Crystal, Space group, System, Method, Result
TiLa9Ga2, #123, -, ML-DFT-r2SCAN, volume 31.2 Å³/atom
Ru2Cu2SnGe, P3m1, -, ML-DFT-r2SCAN, volume 14.3 Å³/atom
Ta10Mn9Ga5, #166, -, ML-DFT-PBEsol, Young's modulus 298 GPa
Mg3Co5, #65, -, ML-DFT-r2SCAN, reflectance (550 nm) 60.4 %
Cu2O(MoO4), #12, -, ML-r²SCAN and HSE06, ionic permittivity 4.31
NbMo2Au2, #139, -, ML-DFT-r2SCAN, interband ε2 (1.5 eV) 32.7
SrBiFeO4, #11, 300 K, ML-r²SCAN+U, lattice thermal conductivity 2.07 W/(m K)
FeHCO3, #14, -, ML-r²SCAN+U+rVV10 shifted to the HSE06 gap, birefringence at long wavelengths 0.221